Estimates for ideal, clean interfaces

Calculations on a Co2MnGa(110) [Fm-3m]/AgInS2(110) [I-42d] junction with ML-predicted r²SCAN+rVV10 (remark: this method failed a lab check: work of separation) yield an interface separation energy of 1.9 J m⁻². With ML-predicted r²SCAN+rVV10, we obtain for a NiSi(111) [Pnma]/Na2O(111) [Fm-3m] junction (remark: this method failed a lab check: work of separation) an interface separation energy of 1.1 J m⁻². With ML-predicted r²SCAN+rVV10, we obtain for a CaO(100) [Fm-3m]/LaOF(001) [P4/nmm] junction an interface separation energy of 0.6 J m⁻². With ML-predicted r²SCAN+rVV10, we obtain for a Mo2GaC(0001) [P63/mmc]/Nb(110) [Im-3m] junction an interface separation energy of 5.5 J m⁻². Calculations on P63/mmc WB2(0001) on Fd-3m LuIr2(110) with ML-predicted r²SCAN+rVV10 yield an interface separation energy of 5.4 J m⁻². Calculations on a MgSb2O6(001) [P42/mnm]/ZnSe2(100) [Pa-3] junction with ML-predicted r²SCAN+rVV10 yield an interface separation energy of 1.3 J m⁻². With ML-predicted r²SCAN+rVV10, we obtain for a BaNbO3(100) [Pm-3m]/Ta2C(0001) [P-3m1] junction an interface separation energy of 2.7 J m⁻². Calculations on a TmIn3(111) [Pm-3m]/Os(0001) [P63/mmc] junction with ML-predicted r²SCAN+rVV10 yield an interface separation energy of 3.4 J m⁻². With ML-predicted r²SCAN+rVV10, we obtain for a Ta4AlC3(0001) [P63/mmc]/SrWO4(001) [I41/a] junction (remark: this method failed a lab check: work of separation) an interface separation energy of 1.5 J m⁻². Calculations on CuPd(110) deposited on K2NiF4-type Sr2TiO4(001) with ML-predicted r²SCAN+rVV10 (remark: this method failed a lab check: a work of adhesion's change between two substrates) yield a work of interfacial separation per unit area of 1.1 J m⁻². Calculations on a NiGe(101) [Pnma]/Ti6Ge5(010) [Ibam] junction with ML-predicted r²SCAN+rVV10 yield an interface separation energy of 3.1 J m⁻². With ML-predicted r²SCAN+rVV10, we obtain for P6/mmm NbAu2(10-10) on I4/mcm Zr2Ni(110) an interface separation energy of 4.6 J m⁻². Calculations on an YPt2(110) [Fd-3m]/InF3(10-11) [R-3c] junction with ML-predicted r²SCAN+rVV10 (remark: this method failed a lab check: work of separation) yield an interface separation energy of 2.7 J m⁻². With ML-predicted r²SCAN+rVV10, we obtain for a Zn2SnO4(101) [Imma] [spinel (111)]/CaO2H2(0001) [P-3m1] junction an interface separation energy of 1 J m⁻². Calculations on a MnIr(101) [P4/mmm]/LuIr2(111) [Fd-3m] junction with ML-predicted r²SCAN+rVV10 yield an interface separation energy of 4.6 J m⁻². Calculations on a ScAl3(110) [Pm-3m]/Nb3Pt(110) [Pm-3n] junction with ML-predicted r²SCAN+rVV10 yield an interface separation energy of 4.5 J m⁻². With ML-predicted r²SCAN+rVV10, we obtain for a MoP(10-10) [P-6m2]/Ca3BiN(110) [Pm-3m] junction (remark: this method failed a lab check: work of separation) an interface separation energy of 1.3 J m⁻². With ML-predicted r²SCAN+rVV10, we obtain for a ZnGeN2(010) [Pna21]/TaON(100) [P21/c] junction an interface separation energy of 2.4 J m⁻². Calculations on a BeS(111)A [F-43m]/TiS2(0001) [P-3m1] junction with ML-predicted r²SCAN+rVV10 yield an interface separation energy of 0.5 J m⁻². With ML-predicted r²SCAN+rVV10, we obtain for a V2GaC(0001) [P63/mmc]/Pd4Se(110) [P-421c] junction an interface separation energy of 5.2 J m⁻². With ML-predicted r²SCAN+rVV10, we obtain for Pm-3m VTc(111) on P63/mmc PdTe(10-10) an interface separation energy of 3.1 J m⁻². Calculations on Pm-3m LiTl(111) on Fd-3m LaPt2(111) with ML-predicted r²SCAN+rVV10 yield an interface separation energy of 1.9 J m⁻². Calculations on a Nb2GaC(0001) [P63/mmc]/TaSb2(10-1) [C2/m] junction with ML-predicted r²SCAN+rVV10 yield an interface separation energy of 2.6 J m⁻². Calculations on a V3Ge(100) [Pm-3n]/Cu2ZnSnS4(001) [I-4] junction with ML-predicted r²SCAN+rVV10 (remark: this method failed a lab check: work of separation) yield an interface separation energy of 3 J m⁻². Calculations on a FePt(001) [P4/mmm]/ZnSiAs2(100) [I-42d] junction with ML-predicted r²SCAN+rVV10 (remark: this method failed a lab check: work of separation) yield an interface separation energy of 2.7 J m⁻². With ML-predicted r²SCAN+rVV10, we obtain for a Sm2O2S(0001) [P-3m1]/OsP2(010) [Pnnm] junction an interface separation energy of 1.1 J m⁻². Calculations on a ZnO(10-10) [P63mc]/Ag2BaS2(10-11) [P-3m1] junction with ML-predicted r²SCAN+rVV10 yield an interface separation energy of 0.8 J m⁻². Calculations on an YNi2(110) [Fd-3m]/P2O5(100) [Pnma] junction with ML-predicted r²SCAN+rVV10 (remark: this method failed a lab check: work of separation) yield an interface separation energy of 2.5 J m⁻². With ML-predicted r²SCAN+rVV10, we obtain for a Mo2GaC(10-10) [P63/mmc]/VIr3(100) [Pm-3m] junction an interface separation energy of 3.7 J m⁻². With ML-predicted r²SCAN+rVV10, we obtain for a VIr3(100) [Pm-3m]/Gd2BiO2(101) [I4/mmm] junction an interface separation energy of 2.7 J m⁻². With ML-predicted r²SCAN+rVV10, we obtain for a RuTe2(110) [Pa-3]/ZnF2(100) [P42/mnm] junction an interface separation energy of 0.6 J m⁻². Calculations on a V3Sn(100) [Pm-3n]/RbAlF4(001) [P4/mbm] junction with ML-predicted r²SCAN+rVV10 (remark: this method failed a lab check: work of separation) yield an interface separation energy of 0.2 J m⁻².